Learned estimates of DFT results for known or invented materials (not calculations)

## TaAl2Pd2 (space group C2/m, no. 12)
ML-DFT (r2SCAN) results
spectral reflectance R(λ) at 550 nm: 52.4 %

## MnPtCu2 (space group I4/mmm, no. 139)
ML-DFT (r2SCAN) results
spectral reflectance R(λ) at 550 nm: 58.9 %

## NbCuGe (space group P4/nmm, no. 129)
ML-DFT (r2SCAN) results
spectral reflectance R(λ) at 550 nm: 51.0 %

## SrNiPtBi2 (space group I-4m2)
ML-DFT (r2SCAN) results
spectral reflectance R(λ) at 550 nm: 46.4 %

## TaTc2Mn6 (space group P-1, no. 2)
ML-DFT (r2SCAN) results
spectral reflectance R(λ) at 550 nm: 56.2 %

## Sr3IrIn3Sn2 (space group P-62m, no. 189)
ML-DFT (r2SCAN) results
spectral reflectance R(λ) at 550 nm: 53.5 %

## Ca5MgPt2 (space group P-3m1, no. 164)
ML-DFT (r2SCAN) results
spectral reflectance R(λ) at 550 nm: 61.5 %

## Sc5Zn3 (space group P4/mmm, no. 123)
ML-DFT (r2SCAN) results
spectral reflectance R(λ) at 550 nm: 47.8 %

## Y3Cu2Ag (space group P4/mmm, no. 123)
ML-DFT (r2SCAN) results
spectral reflectance R(λ) at 550 nm: 39.9 %

## MnFe4Al2Sb (space group I4/mcm, no. 140)
ML-DFT (r2SCAN) results
spectral reflectance R(λ) at 550 nm: 51.1 %

## TiIFeRu (space group F-43m, no. 216)
ML-DFT (r2SCAN) results
spectral reflectance R(λ) at 550 nm: 52.5 %

## Hf2Zn (space group I4/mmm, no. 139)
ML-DFT (r2SCAN) results
spectral reflectance R(λ) at 550 nm: 51.1 %